Machine-learning estimates, not calculations

ML-estimated HSE06 run on bulk 2H-MoS2, first-neighbour pair formed by In on the Mo sublattice and Si occupying one Mo site finished: complex binding energy with E_F at the conduction band's bottom = -0.93 eV
estimated HSE06 run on wurtzite ZnO, In on Zn's site next to Sc on Zn's site finished: Fermi-level-dependent binding energy at the valence band's top = -0.45 eV